Estimated by a model fitted to DFT

[ML-predicted r²SCAN+rVV10] Pm-3m TmMg(110) on Fm-3m NiSi2(111): work per unit area to separate the interface into two free surfaces = 3 J/m2
[ML-predicted r²SCAN+rVV10] ZnSiN2 (100)/ZnCl2 (110) interface: work per unit area to separate the interface into two free surfaces = 1.2 J/m2
[ML-predicted r²SCAN+rVV10] Ni2Si (001)/YPd3 (111) interface: work per unit area to separate the interface into two free surfaces = 3.5 J/m2
[ML-predicted r²SCAN+rVV10] CdF2 (111)/InF3 (0001) interface: work per unit area to separate the interface into two free surfaces = 0.5 J/m2
[ML-predicted r²SCAN+rVV10] TiAl (101) deposited on Mo2C (101) (ζ-Fe2N type) (remark: this method has passed no lab check, and failed one on pairs that react): reversible work per unit area to separate the interface into two free surfaces = 4.3 J/m2
[ML-predicted r²SCAN+rVV10] cubic BN (110)/CdTe (100) interface: work per unit area to separate the interface into two free surfaces = 0.3 J/m2
[ML-predicted r²SCAN+rVV10] CuPd (110) deposited on SrF2 (110) (fluorite type) (remark: this method failed a lab check: a work of adhesion's change between two substrates): reversible work per unit area to separate the interface into two free surfaces = 0.6 J/m2
[ML-predicted r²SCAN+rVV10] TbMg (111)/NiSb2 (010) interface: work per unit area to separate the interface into two free surfaces = 2.5 J/m2
[ML-predicted r²SCAN+rVV10] Nb3Sn (111)/PbCl2 (001) interface (remark: this method failed a lab check: work of separation): work per unit area to separate the interface into two free surfaces = 1.4 J/m2
[ML-predicted r²SCAN+rVV10] MnGa (001)/Cu3Sn (001) interface: work per unit area to separate the interface into two free surfaces = 2.8 J/m2
[ML-predicted r²SCAN+rVV10] YCo5 (0001)/NbIr (101) interface: work per unit area to separate the interface into two free surfaces = 4.6 J/m2
[ML-predicted r²SCAN+rVV10] HfS2 (0001)/Cu2CdSiSe4 (110) interface: work per unit area to separate the interface into two free surfaces = 0.2 J/m2